# Estimates from a network trained on simulations (not simulated directly)

| formula | space group | functional | rms Fermi velocity [×10⁵ m/s] |
|---|---|---|---|
| ReTc2Si | P4/mmm | ML-r²SCAN | 5.51 |
| CeCoIn | Pnma | ML-r²SCAN | 1.69 |
| TlBi3C6Se4 | Pm-3n | ML-r²SCAN | 5.45 |
| LaZnInSn | Pmmm | ML-r²SCAN | 8.2 |